Surrogate-model predictions

Calculations on orthorhombic KO (110)/monoclinic Nb2O5 (001) with ML-predicted r2SCAN+rVV10 yield a W_sep of 1.37 J m-2.
With ML-predicted r2SCAN+rVV10, we obtain for hexagonal ZrB2 (10-11)/orthorhombic CaTi2O4 (021) a W_sep of 2.74 J m-2.